Machine-learning estimates, not calculations

Task: estimate the surrogate HSE06 hybrid DFT result for migration of the germanium interstitial in O2Sn (No. 136) (rutile, +4 charge state).
Answer: migration barrier 0.52 eV

Task: estimate the surrogate r2SCAN meta-GGA result for tellurium-vacancy-assisted migration of tellurium-site silicon in CdTe (-2 charge state).
Answer: migration barrier 1.81 eV

Task: estimate the surrogate r2SCAN meta-GGA result for silicon-vacancy-assisted migration of silicon-site palladium in NiSi (No. 62) (orthorhombic).
Answer: migration barrier 1.76 eV

Q: What does ML-predicted r2SCAN meta-GGA give for migration of the fluorine interstitial in Ge (+1 charge state)?
A: The migration barrier is 1.22 eV.

Q: What does ML-r2SCAN meta-GGA give for carbon-vacancy-assisted migration of carbon-site rhenium in CSi (No. 216) (3C, +1 charge state)?
A: The migration barrier is 5.63 eV.

Q: What does ML-estimated r2SCAN meta-GGA give for migration of the gold interstitial in Si (-1 charge state)?
A: The migration barrier is 0.66 eV.

Q: What does ML-r2SCAN meta-GGA give for Cr migration by the interstitial mechanism in ZnTe (F-43m) (zinc-blende, charge +2)?
A: The migration barrier is 0.55 eV.

Task: estimate the estimated r2SCAN meta-GGA result for migration of the vanadium interstitial in O2Si (No. 154) (α-quartz, neutral).
Answer: migration barrier 0.85 eV

Q: What does ML-r2SCAN meta-GGA give for migration of the chromium interstitial in AsB (No. 216) (zinc-blende, +3 charge state)?
A: The migration barrier is 2.49 eV.

Q: What does surrogate HSE06 hybrid DFT give for migration of the gallium interstitial in SZn (No. 216) (zinc-blende, +1 charge state)?
A: The migration barrier is 0.97 eV.

Task: estimate the surrogate r2SCAN meta-GGA result for oxygen-vacancy-assisted migration of oxygen-site sulfur in O3Sc2 (No. 206) (bixbyite, -2 charge state).
Answer: migration barrier 3.74 eV

Q: What does ML-estimated r2SCAN meta-GGA give for As migration by the vacancy mechanism in C (Fd-3m) (diamond-cubic, on C's site, paired with a vacancy of C, charge +2)?
A: The migration barrier is 8.94 eV.

Task: estimate the ML-HSE06 hybrid DFT result for oxygen-vacancy-assisted migration of oxygen-site selenium in MgO (+2 charge state).
Answer: migration barrier 3.18 eV

Q: What does ML-estimated r2SCAN meta-GGA give for zirconium-vacancy-assisted migration of zirconium-site rhenium in O2Zr (No. 14) (monoclinic, -1 charge state)?
A: The migration barrier is 3.34 eV.

Task: estimate the ML-estimated HSE06 hybrid DFT result for migration of the platinum interstitial in BeO (No. 186) (wurtzite, neutral).
Answer: migration barrier 1.03 eV

Task: estimate the estimated r2SCAN meta-GGA result for Pd migration by the interstitial mechanism in Ga2O3 (C2/m) (β-phase, charge 0).
Answer: migration barrier 0.36 eV

Task: estimate the ML-predicted r2SCAN meta-GGA result for migration of the iron interstitial in HfO2 (No. 29) (polar orthorhombic, +3 charge state).
Answer: migration barrier 2.87 eV

Q: What does ML-predicted r2SCAN meta-GGA give for migration of the bromine interstitial in FOY (No. 166) (rhombohedral, -1 charge state)?
A: The migration barrier is 1.26 eV.

Task: estimate the ML-estimated r2SCAN meta-GGA result for migration of the germanium interstitial in F3Y (No. 62) (orthorhombic, +4 charge state).
Answer: migration barrier 1.92 eV

Q: What does ML-HSE06 hybrid DFT give for migration of the tantalum interstitial in CaF2 (No. 225) (fluorite-type, +1 charge state)?
A: The migration barrier is 1.68 eV.

Task: estimate the surrogate r2SCAN meta-GGA result for arsenic-vacancy-assisted migration of arsenic-site carbon in AsGa (-2 charge state).
Answer: migration barrier 2.71 eV

Task: estimate the ML-r2SCAN meta-GGA result for migration of the chromium interstitial in HfO4Zr (No. 7) (ordered ferroelectric, +2 charge state).
Answer: migration barrier 2.29 eV

Task: estimate the ML-r2SCAN meta-GGA result for I migration by the vacancy mechanism in TiN (Fm-3m) (rock-salt, on N's site, paired with a vacancy of N).
Answer: migration barrier 3.82 eV

Q: What does ML-predicted HSE06 hybrid DFT give for migration of the arsenic interstitial in O2Ti (No. 141) (anatase, +1 charge state)?
A: The migration barrier is 1.31 eV.

Q: What does surrogate r2SCAN meta-GGA give for migration of the oxygen interstitial in Si2Ti (No. 70) (C54)?
A: The migration barrier is 1.15 eV.

Q: What does estimated HSE06 hybrid DFT give for indium-vacancy-assisted migration of indium-site molybdenum in In2O3 (No. 206) (bixbyite, neutral)?
A: The migration barrier is 3.21 eV.

Task: estimate the estimated r2SCAN meta-GGA result for migration of the bromine interstitial in OSn (No. 129) (tetragonal, +3 charge state).
Answer: migration barrier 1.04 eV

Q: What does ML-estimated HSE06 hybrid DFT give for migration of the tungsten interstitial in Cu2O (No. 224) (cuprite, +6 charge state)?
A: The migration barrier is 1.36 eV.

Task: estimate the ML-r2SCAN meta-GGA result for migration of the manganese interstitial in SeZn (neutral).
Answer: migration barrier 0.42 eV

Task: estimate the ML-r2SCAN meta-GGA result for silicon-vacancy-assisted migration of silicon-site ruthenium in CoSi2 (No. 225) (fluorite-type).
Answer: migration barrier 2.23 eV

Q: What does ML-r2SCAN meta-GGA give for migration of the antimony interstitial in O4SiZr (No. 141) (zircon-type, +5 charge state)?
A: The migration barrier is 1.81 eV.

Task: estimate the ML-estimated r2SCAN meta-GGA result for oxygen-vacancy-assisted migration of oxygen-site phosphorus in O3Y2 (No. 206) (bixbyite, -1 charge state).
Answer: migration barrier 2.9 eV